According to ML-HSE, O vacancy in Mo2O3(PO4)2 (space group Pnma) (remark: further charges may be stable) has a (+1/0) donor level above the valence band of 3.35 eV. According to ML-r²SCAN, monoclinic SnCs2Se3 (space group C2/m, monoclinic) has a hole mass of 2.84 m0. At the ML-r²SCAN level, the (0 1 0) facet of monoclinic La4CaSi3O13 (space group P21/m, monoclinic) shows an ionization energy of 5.97 eV. According to ML-HSE, amorphous Te-As-Ge-S (22 at.% As, 4 at.% Ge and 4 at.% S, balance Te) (remark: a learned potential made the glass) has an estimated electronic band gap ignoring tail states of 1.30 eV. At the ML-r2SCAN+rVV10 level, tetragonal PmP2O6Br (space group P43212, tetragonal) shows an average lattice thermal conductivity κL at room temperature without isotope scattering (Boltzmann transport equation, r2SCAN) of 1.62 W/(m K). According to ML-r²SCAN, CuFe2 (space group Pnma) has a plasma frequency of 6.05 eV. According to ML-HSE, orthorhombic Sc2FeCuO5 (space group Pna21, orthorhombic) has an electronic contribution to the dielectric constant of 4.85. At the ML-HSE06 on a learned potential's paths level, O migration by the vacancy mechanism in YAg3OBr4 (space group P4/nmm) (charge: -2, path: the easiest) shows a migration energy of 0.90 eV. According to ML-r²SCAN, the (0 1 1) facet of monoclinic PtPdSi2 (space group P21/m, monoclinic) has a specific surface energy of 1.30 J/m². At the ML-r2SCAN+rVV10 with HSE06 band edges level, Cd (0001) bonded to SrF2 (110) shows an n-type SBH of 3.66 eV. According to ML-r2SCANh, monoclinic ScSmO4 (space group P2/c, monoclinic) has a static k value of 14.7. According to ML-r2SCAN+rVV10, triclinic NiTb6Br10 (space group P-1, triclinic) has an average electron effective mass of 1.41 m0. According to an ML model of a dielectric-dependent hybrid + SOC, the PbZr0.25Hf0.75O3/Ba0.5Sr0.5Hf0.25Ti0.75O3 heterojunction, strained to SrTiO3 (001) (remark: this method failed a lab check) has a band offset VBM(PbZr0.25Hf0.75O3) − VBM(Ba0.5Sr0.5Hf0.25Ti0.75O3) of 0.84 eV. According to ML-r²SCAN, a single Eu ↔ Mg site swap in hexagonal Mg5Eu (space group P6/mmm, hexagonal) (charge: 0) has an energy cost of swapping two nearby atoms of 1.16 eV. According to ML-r²SCAN, monoclinic GaVNb6 (space group Cm, monoclinic) has an E_f of -0.08 eV atom⁻¹. According to ML-r²SCAN, monoclinic MoReCa3Br4O7 (space group Cm, monoclinic) has a shear modulus of 16.9 GPa. At the ML-r2SCAN with HSE06's shift level, melt-quenched amorphous TiSiPOxNy (Ti:Si:P = 71:25:4, O:N = 88:12) (remark: a learned potential made the glass; this method failed a lab check) shows an estimated optical band gap Eg from the Tauc plot of 3.74 eV. At the ML-r²SCAN level, amorphous Fe58K28Zr14 (remark: a learned potential made the glass) shows a formation energy per atom of 0.17 eV atom⁻¹. At the ML-r²SCAN level, the (102) surface of Ag2Sn2Si3P6 (space group I-42m) shows a work function of 4.97 eV. According to ML-r²SCAN, rhombohedral Gd2Fe6P7Ru6 (space group R-3m, rhombohedral) has an E_f of -0.66 eV atom⁻¹. According to ML-r²SCAN, triclinic Sn9ScO20 (space group P1, triclinic) has an estimated Eg of 0.32 eV. At the ML-r²SCAN level, amorphous indium silicon tin gallium oxide (In0.47Si0.29Sn0.14Ga0.1O1.715) (remark: a learned potential made the glass) shows an ε(0) of 11.4. At the ML-r2SCAN+rVV10 level, Sn9Br16 (space group R-3) shows an E_f of -0.78 eV atom⁻¹. According to ML-r²SCAN, rhombohedral Zn13Al3Ce9As4S41 (space group R3, rhombohedral) has an E_f of -1.27 eV atom⁻¹. At the ML-r²SCAN level, tetragonal S2TiRh3As4 (space group P-4m2, tetragonal) shows a shear modulus of 48.8 GPa. According to an ML model of a learned potential, amorphous Se-Te-Si-Ge-Sb (34 at.% Te, 11 at.% Si, 11 at.% Ge and 7 at.% Sb, balance Se) has a density ρ of 4.49 g/cm3. At the ML-HSE level, amorphous Te-Ge-Sb (41 at.% Ge and 13 at.% Sb, balance Te) (remark: a learned potential made the glass) shows an estimated electronic band gap ignoring tail states of 1.20 eV. At the ML-HSE level, the (1 1 -2) facet of monoclinic Mo6HfCs8O24 (space group C2/m, monoclinic) (from the bulk band edges) shows an ionization energy of 7.56 eV. According to ML-r2SCAN+rVV10, amorphous aluminum boron silicon oxide (Al0.76B0.14Si0.1O1.55) (remark: a learned potential made the glass) has a formation energy per atom of -3.09 eV atom⁻¹. At the ML-r²SCAN level, monoclinic Zr3K3B8N32 (space group P2/m, monoclinic) shows an estimated Eg of 0.00 eV. According to ML-r2SCAN+rVV10, ZnS (100) [F-43m]/SrWO4 (001) [I41/a] (remark: this method failed a lab check) has an interface separation energy of 0.88 J/m². At the ML model of a learned potential level, amorphous SiAlScYON (21 at.% Si, 8.6 at.% Al, 5.8 at.% Sc, 3.5 at.% Y, 45.2 at.% O and 15.9 at.% N) shows a density ρ of 3.09 g/cm3.